Neural-network predictions for possibly hypothetical materials (not simulated directly)

| crystal | space group | system | method | remark | ionization energy [eV] |
|---|---|---|---|---|---|
| rhombohedral ordered MgTe$_{0.25}$Se$_{0.75}$ | R$\bar{3}$m | (11$\bar{2}$0)-oriented surface, from the bulk band edges | ML-HSE06 | - | 4.51 |
| hexagonal AgGaO$_{2}$ | P6$_{3}$/mmc | (21$\bar{3}$0)-oriented surface, from the bulk band edges | ML-HSE06 | - | 6.05 |
| rhombohedral Ba$_{2}$Mg$_{5}$Mn$_{5}$O$_{12}$ | R$\bar{3}$ | (10$\bar{1}$4)-oriented surface, from the bulk band edges | ML-r²SCAN | - | 3.07 |
| rhombohedral Li$_{4}$Sc$_{3}$InS$_{8}$ | R$\bar{3}$m | (10$\bar{1}$1)-oriented surface, from the bulk band edges | ML-r2SCAN+rVV10 | - | 5.67 |
| triclinic C$_{18}$H$_{20}$N$_{4}$NiO$_{6}$ | P$\bar{1}$ | ($\bar{1}$11)-oriented surface, from the bulk band edges | ML-HSE06 | - | 5.95 |
| monoclinic Ba$_{2}$Sc$_{2}$O$_{5}$ | C2/m | (001)-oriented surface, from the bulk band edges | ML-HSE06 | - | 4.34 |
| monoclinic Sn$_{5}$TeO$_{4}$ | Pm | (10$\bar{1}$)-oriented surface, from the bulk band edges | ML-r2SCAN+rVV10 | - | 4.60 |
| orthorhombic BeY$_{2}$S$_{4}$ | Pnma | (013)-oriented surface, from the bulk band edges | ML-HSE06 | - | 6.80 |
| monoclinic Cs$_{2}$RbFe(CP)$_{6}$ | P2$_{1}$/c | (101)-oriented surface, from the bulk band edges | ML-r²SCAN | - | 4.93 |
| orthorhombic Pr$_{4}$As$_{2}$O$_{3}$Se$_{6}$ | Iba2 | (110)-oriented surface, from the bulk band edges | ML-r²SCAN | 4f levels left out | 5.65 |
| Sr2Si | Pnma | (001) surface, from the bulk band edges | ML-HSE06 | - | 2.52 |
| triclinic C$_{12}$H$_{14}$N$_{2}$O$_{7}$S | P$\bar{1}$ | (011)-oriented surface, from the bulk band edges | ML-HSE06 | - | 6.67 |
| monoclinic V$_{5}$Se$_{2}$S$_{6}$ | C2/m | (001)-oriented surface, from the bulk band edges | ML-HSE06 | - | 5.84 |
| Al8SbP7 | R-3c | (11-20) surface, from the bulk band edges | ML-r²SCAN | - | 5.42 |
| BeFe2(SeO3)4 | Pc | (010) surface, from the bulk band edges | ML-HSE06 | - | 8.57 |
| orthorhombic MgSiTeO$_{5}$ | P2$_{1}$2$_{1}$2$_{1}$ | (101)-oriented surface, from the bulk band edges | ML-r2SCAN+rVV10 | - | 7.17 |
| orthorhombic NaZnF$_{3}$ | Cmcm | (110)-oriented surface, from the bulk band edges | ML-HSE06 | - | 8.90 |
| orthorhombic ZnCd$_{3}$Ag$_{2}$Bi$_{2}$Te$_{8}$ | Pbcm | (010)-oriented surface, from the bulk band edges | ML-r2SCAN+rVV10 | - | 5.13 |
| monoclinic (NO)F·3HF | Cc | (130)-oriented surface, from the bulk band edges | ML-HSE06 | - | 9.72 |
| rhombohedral TlYTe$_{2}$ | R$\bar{3}$m | (01$\bar{1}$2)-oriented surface, from the bulk band edges | ML-r2SCAN+rVV10 | - | 4.77 |
| monoclinic PSe$_{2}$ | P2$_{1}$ | (210)-oriented surface, from the bulk band edges | ML-HSE06 | - | 5.89 |
| GaAs | F-43m | (110) surface, from the bulk band edges | ML-r2SCAN+rVV10 | - | 5.13 |
| rhombohedral LaGa$_{3}$F$_{12}$ | R$\bar{3}$c | (11$\bar{2}$3)-oriented surface, from the bulk band edges | ML-r²SCAN | - | 10.67 |
| monoclinic Sr$_{2}$BiAmO$_{6}$ | P2$_{1}$/c | (100)-oriented surface, from the bulk band edges | ML-r²SCAN | - | 4.15 |
| C12H8CdN2O5 | P-1 | (001) surface, from the bulk band edges | ML-HSE06 | - | 6.87 |
| C6H6AgN3O4 | #14 | (011) face, from the bulk band edges | ML-HSE06 | - | 6.30 |
| CuBe2GaS4 | I-4 | (100) surface, from the bulk band edges | ML-HSE06 | - | 6.58 |
| orthorhombic BaMn$_{2}$O$_{5}$ | Pbam | (010)-oriented surface, from the bulk band edges | ML-HSE06 | - | 6.66 |
| trigonal Ca$_{2}$ZnO$_{3}$ | P$\bar{3}$m1 | (10$\bar{1}$1)-oriented surface, from the bulk band edges | ML-r²SCAN | - | 4.45 |
| orthorhombic RbMnO$_{4}$ | Pnma | (100)-oriented surface, from the bulk band edges | ML-HSE06 | - | 8.02 |
| triclinic C$_{6}$H$_{3}$N$_{2}$SBr | P$\bar{1}$ | (010)-oriented surface, from the bulk band edges | ML-HSE06 | - | 6.04 |
| triclinic MnNbF$_{6}$ | P$\bar{1}$ | (1$\bar{4}$0)-oriented surface, from the bulk band edges | ML-HSE06 | - | 6.10 |